ML-r2SCAN+rVV10 gives Ta4BiSe5 (space group C2/m) a daylight through a 10 nm film of 31.0 %. ML-DFT (r2SCAN) predicts that La4Hf3Mg3Al3Sn6 (space group Pmmn) has a daylight through a 10 nm film of 22.6 %. ML-DFT (r2SCAN) predicts that Ta3ZnIr2O11 (space group P42/mnm) has a daylight through a 10 nm film of 75.7 %. ML-r2SCAN+rVV10 gives Ba2AsAg4Bi3 (space group P-4m2) a daylight through a 10 nm film of 31.2 %. ML-DFT (r2SCAN) predicts that Cr5VNi4 (space group P4/mmm) has a daylight through a 10 nm film of 17.1 %. ML-DFT (r2SCAN) predicts that CaGeIn (space group P63/mmc) has a daylight through a 10 nm film of 15.3 %. ML-DFT (r2SCAN) gives Li2CdIn3Hg7 (space group Fmm2) a daylight through a 10 nm film of 18.3 %. ML-r2SCAN+rVV10 gives Sr8P5Se (space group I-4) a daylight through a 10 nm film of 79.3 %. ML-DFT (r2SCAN) predicts that Hf2Pt6Rh3W (space group P3) has a daylight through a 10 nm film of 15.2 %. ML-r2SCAN+rVV10 predicts that NaTlBi4 (space group Cmcm) has a daylight through a 10 nm film of 21.3 %. ML-DFT (r2SCAN) predicts that Eu3PdAg2 (space group P4/mmm) has a daylight through a 10 nm film of 39.8 %. ML-DFT (r2SCAN) gives RhPd4Al (space group I4/mcm) a daylight through a 10 nm film of 21.9 %. ML-DFT (r2SCAN) gives Ca6AsSe3O2 (space group C2/m) a daylight through a 10 nm film of 95 %. ML-DFT (r2SCAN) gives CrAgAu6 (space group P4/mmm) a daylight through a 10 nm film of 39.2 %. ML-DFT (r2SCAN) predicts that ScAgGa (space group P-6m2) has a daylight through a 10 nm film of 32.3 %. ML-DFT (r2SCAN) gives Ca2Ni2Si (space group C2/c) a daylight through a 10 nm film of 32.4 %. ML-DFT (r2SCAN) predicts that YRh4Be4 (space group P42/nmc) has a daylight through a 10 nm film of 23.9 %. ML-DFT (r2SCAN) predicts that Ag7Zn5 (space group C2/m) has a daylight through a 10 nm film of 31.8 %. ML-DFT (r2SCAN) gives Cr6Ge2Bi3Te4Se3 (space group C2/m) a daylight through a 10 nm film of 25.5 %. ML-DFT (r2SCAN) predicts that RbMg2Zn2Si2 (space group R-3m) has a daylight through a 10 nm film of 28.7 %. ML-DFT (r2SCAN) predicts that Sc3MoMn8 (space group R3m) has a daylight through a 10 nm film of 21.9 %. ML-DFT (r2SCAN) predicts that Y2RuSnSi (space group C2/m) has a daylight through a 10 nm film of 28.4 %. ML-DFT (r2SCAN) gives Ge2PdCu3P4 (space group P-4m2) a daylight through a 10 nm film of 26.2 %. ML-DFT (r2SCAN) gives Tm3UPt12 (space group P4/mmm) a daylight through a 10 nm film of 13.8 %. ML-DFT (r2SCAN) gives Zr2PdSi2 (space group P4/mbm) a daylight through a 10 nm film of 22.9 %. ML-DFT (r2SCAN) gives Mg3Sc9Cu2Pd4 (space group Cmcm) a daylight through a 10 nm film of 40.3 %. ML-DFT (r2SCAN) predicts that Hf2TiPN (space group P4/mmm) has a daylight through a 10 nm film of 25.6 %. ML-DFT (r2SCAN) predicts that Tm2CoCuPb (space group P4/mbm) has a daylight through a 10 nm film of 23.0 %. ML-DFT (r2SCAN) predicts that Sc5RhPt2 (space group Pbam) has a daylight through a 10 nm film of 32.2 %. ML-DFT (r2SCAN) predicts that Ba3Pt8Ag (space group R3m) has a daylight through a 10 nm film of 24.5 %. ML-DFT (r2SCAN) gives RuPdZnGa (space group Pmmm) a daylight through a 10 nm film of 25.2 %. ML-DFT (r2SCAN) predicts that YRh2SO (space group P63/m) has a daylight through a 10 nm film of 30.5 %.